Surrogate-model predictions

{"formula": "I41/amd ScPO4(110) on P2/c GdTaO4(010)", "xc": "surrogate r2SCAN+rVV10", "work of separation [J/m²]": 1.08}
{"formula": "Cu(001) on Ta-ended Ta2B(001) (CuAl2 structure)", "xc": "surrogate r2SCAN+rVV10", "remark": "this method has passed no lab check, and failed one on pairs that react", "work of separation [J/m²]": 4.26}
{"formula": "HoHg(111) [Pm-3m]/Sb(0001) [R-3m]", "xc": "surrogate r2SCAN+rVV10", "work of separation [J/m²]": 1.87}
{"formula": "Pm-3n V3Ge(110) on P4/mmm MnPt(101)", "xc": "surrogate r2SCAN+rVV10", "work of separation [J/m²]": 4.31}
{"formula": "Pm-3m TiIr3(100) on Fd-3m LaRh2(100)", "xc": "surrogate r2SCAN+rVV10", "work of separation [J/m²]": 4.51}
{"formula": "Ni₂Si(001) [Pnma]/ZrO₂(100) [P4₂/nmc]", "xc": "surrogate r2SCAN+rVV10", "remark": "this method failed a lab check: work of separation", "work of separation [J/m²]": 1.74}
{"formula": "Pt₂Si(100) [I4/mmm]/ThOS(001) [P4/nmm]", "xc": "surrogate r2SCAN+rVV10", "remark": "this method failed a lab check: work of separation", "work of separation [J/m²]": 1.1}
{"formula": "Sr₄P₂O(001) [I4/mmm]/SiO₂(100) [I-42d]", "xc": "surrogate r2SCAN+rVV10", "work of separation [J/m²]": 1.98}
{"formula": "AuZn(111) [Pm-3m]/PtTe(0001) [R-3m]", "xc": "surrogate r2SCAN+rVV10", "work of separation [J/m²]": 1.05}
{"formula": "V₃Sn(110) [Pm-3n]/Cu(100) [Fm-3m]", "xc": "surrogate r2SCAN+rVV10", "work of separation [J/m²]": 3.75}
{"formula": "MnF₂(110) [P4₂/mnm]/MgBr₂(0001) [P-3m1]", "xc": "surrogate r2SCAN+rVV10", "work of separation [J/m²]": 0.21}
{"formula": "P42/mnm CrO2(110) on I41/amd YVO4(100)", "xc": "surrogate r2SCAN+rVV10", "remark": "this method failed a lab check: work of separation", "work of separation [J/m²]": 1.43}
{"formula": "ScPd₃(100) [Pm-3m]/HfSe₃(001) [P2₁/m]", "xc": "surrogate r2SCAN+rVV10", "remark": "this method failed a lab check: work of separation", "work of separation [J/m²]": 1.88}
{"formula": "Ba(110) on Pd2Si(11−21) (Fe2P structure)", "xc": "surrogate r2SCAN+rVV10", "remark": "this method has passed no lab check, and failed one on pairs that react", "work of separation [J/m²]": 2.06}
{"formula": "I4mm Pb2ZrTiO6(100) [perovskite (110)] on R3m BaTiO3(11-20)", "xc": "surrogate r2SCAN+rVV10", "work of separation [J/m²]": 2.79}
{"formula": "BaAg₂(011) [Imma]/Bi₂Al₄O₉(010) [Pbam]", "xc": "surrogate r2SCAN+rVV10", "remark": "this method failed a lab check: work of separation", "work of separation [J/m²]": 0.84}